Estimates for ideal, clean interfaces

{"compound": "cubic InSb(110)/orthorhombic Ca3AsN(100) stack", "method": "estimated r2SCAN+rVV10", "work of separation [J/m^2]": 1.07}
{"compound": "P63/mmc CuS(0001) on Fm-3m LaBi(100)", "method": "estimated r2SCAN+rVV10", "work of separation [J/m^2]": 1.3}
{"compound": "interface between K(110) and CrB-structured TaB(111)", "method": "estimated r2SCAN+rVV10", "remark": "this method has passed no lab check, and failed one on pairs that react", "work of separation [J/m^2]": 1.06}
{"compound": "tetragonal YSi2(001)/cubic ZrRu(100) stack", "method": "estimated r2SCAN+rVV10", "work of separation [J/m^2]": 4.61}
{"compound": "P213 PtAl(100) on I4/mmm TiH2(101)", "method": "estimated r2SCAN+rVV10", "work of separation [J/m^2]": 2.02}
{"compound": "cubic FeNi3(110)/cubic RuAl(110) stack", "method": "estimated r2SCAN+rVV10", "work of separation [J/m^2]": 4.29}
{"compound": "Fm-3m Au(110) on Cmcm ScGe(111)", "method": "estimated r2SCAN+rVV10", "work of separation [J/m^2]": 2.23}
{"compound": "C15 ZrW2(100)/B2 VTc(110) stack", "method": "estimated r2SCAN+rVV10", "work of separation [J/m^2]": 4.94}
{"compound": "P4/mmm TiAlN2(001) [rock salt (100)] on Pm-3m HoMg(100)", "method": "estimated r2SCAN+rVV10", "work of separation [J/m^2]": 2.22}
{"compound": "tetragonal Ta2Ni(110)/L12 Ni3Si(100) stack", "method": "estimated r2SCAN+rVV10", "work of separation [J/m^2]": 5.66}
{"compound": "tetragonal BaWO4(001)/rhombohedral NaYS2(10-14) stack", "method": "estimated r2SCAN+rVV10", "work of separation [J/m^2]": 0.89}
{"compound": "bcc Nb(100)/orthorhombic CaMnO3(010) stack", "method": "estimated r2SCAN+rVV10", "remark": "this method failed a lab check: work of separation", "work of separation [J/m^2]": 3.9}
{"compound": "orthorhombic SrNbO3(010)/CsCl-type NdCd(110) stack", "method": "estimated r2SCAN+rVV10", "work of separation [J/m^2]": 2.05}
{"compound": "interface between Ca(001) and GeO2(101) (rutile type)", "method": "estimated r2SCAN+rVV10", "remark": "this method failed a lab check: a work of adhesion's change between two substrates", "work of separation [J/m^2]": 3.62}
{"compound": "tetragonal ZnGa2Te4(100)/half-Heusler LiAlSi(100) stack", "method": "estimated r2SCAN+rVV10", "work of separation [J/m^2]": 1.94}
{"compound": "I-4 InPS4(100) on Fdd2 PtF4(010)", "method": "estimated r2SCAN+rVV10", "work of separation [J/m^2]": 1.13}
{"compound": "P63/mmc Er(0001) on I41/amd TbPO4(100)", "method": "estimated r2SCAN+rVV10", "remark": "this method failed a lab check: work of separation", "work of separation [J/m^2]": 1.76}
{"compound": "Pnma ZrGe(110) on F-43m NdPdBi(110)", "method": "estimated r2SCAN+rVV10", "remark": "this method failed a lab check: work of separation", "work of separation [J/m^2]": 1.77}
{"compound": "orthorhombic Ru5Si3(010)/trigonal SnSe2(0001) stack", "method": "estimated r2SCAN+rVV10", "remark": "this method failed a lab check: work of separation", "work of separation [J/m^2]": 2.06}
{"compound": "interface between NiAl(110) and shcherbinaite-structured V2O5(001)", "method": "estimated r2SCAN+rVV10", "remark": "this method failed a lab check: a work of adhesion's change between two substrates", "work of separation [J/m^2]": 1.36}
{"compound": "interface between Au(001) and wurtzite-structured AlN(10−10)", "method": "estimated r2SCAN+rVV10", "remark": "this method failed its lab check", "work of separation [J/m^2]": 1.87}
{"compound": "Ba(110) on TiAl-ended Ti3AlN(001) (antiperovskite structure)", "method": "estimated r2SCAN+rVV10", "remark": "this method has passed no lab check, and failed one on pairs that react", "work of separation [J/m^2]": 1.43}
{"compound": "cubic RuAl(110)/rhombohedral TlBiS2(10-14) stack", "method": "estimated r2SCAN+rVV10", "remark": "this method failed a lab check: work of separation", "work of separation [J/m^2]": 1.91}
{"compound": "P21/m HfTe3(001) on Pm-3m TaIr3(100)", "method": "estimated r2SCAN+rVV10", "work of separation [J/m^2]": 2.21}